| compound | symmetry | theory | result |
|---|---|---|---|
| Rb2PtO3 | P63/mcm | ML-DFT (r2SCAN) | below-bandgap Fresnel reflectance 0.11 |
| ThAgSbO | P4/nmm | ML-DFT (r2SCAN) | energy of cohesion 5.5 eV atom⁻¹ |